Wherever a method is named below, the value is a machine-learned estimate of what it would give, not a calculation or measurement. Some random noise has been added.

Result for a complex of the Si-on-Al substitution and the Mn_Al substitutional defect at nearest-neighbour separation in AlN, ML-HSE06 level, pair binding energy (energy of the isolated neutral defects minus that of the neutral pair): 0.90 eV.
With the ML-HSE06 functional, the binding energy (energy released when two neutral defects form a neutral pair) for the nearest-neighbour configuration of an added Zn atom on top of the layer and the Ca_Te substitutional defect in monolayer MoTe2 works out to 1.3 eV.
For As substituting for O as a nearest neighbour of the Cd_Sn substitutional defect in SnO2, the defect-pair binding energy (all species neutral, positive for attraction) expected from ML-HSE06 is about 3.48 eV.
Based on ML-HSE06, the neutral complex binding energy for ZrSiO4 (I41/amd) with an interstitial Cl atom sitting right next to Ag at an interstitial site is estimated at about 4.5 eV.
Entry for the nearest-neighbour configuration of the Ru-on-Zn substitution and substitutional Sn on the Zn site in zinc-blende ZnSe: ML-HSE06 pair stabilization energy (energy saved by combining two neutral defects into a neutral complex) = about 1.13 eV.
The ML-HSE06 data give the neutral-pair binding energy (positive when the pair is more stable than its separate neutral parts) for the Sc_i defect and Zn substituting for In in adjacent positions in the zinc-blende InP lattice as 1.7 eV.
[ML-HSE06] The pair binding energy (energy of the isolated neutral defects minus that of the neutral pair) for the product of one Zn atom in an interstitial position falling into a vacancy on the Ga sublattice in GaSb is about 3.2 eV.
If you need the neutral-pair binding energy for a single Ba atom replacing Al directly beside a single Ru interstitial in Al2O3 (R-3c), ML-HSE06 gives about 6.8 eV.
The ML-HSE06 data give the association energy (energy released on pairing, with all species neutral) for one W atom in place of a host Si atom with interstitial Ag as its nearest neighbour in Si2N2O as about 4.3 eV.
In the ML-HSE06 description of the nearest-neighbour configuration of the Fe interstitial and an interstitial Pt atom in Hf0.5Zr0.5O2 in hafnia's polar orthorhombic form, with Hf and Zr in alternate (001) planes, the pair dissociation energy (energy needed to split the neutral pair into isolated neutral defects) is 0.89 eV.
Evaluating the pair binding energy (neutral charge states, negative if unbound) for interstitial Au adjacent to the P_O substitutional defect in BeO (P63mc) with ML-HSE06 gives 2.2 eV.
Evaluating the complex binding energy (sum of the two neutral formation energies minus that of the neutral pair) for the Cl interstitial directly beside an interstitial Sc atom in 3C-SiC with ML-HSE06 gives 2.4 eV.
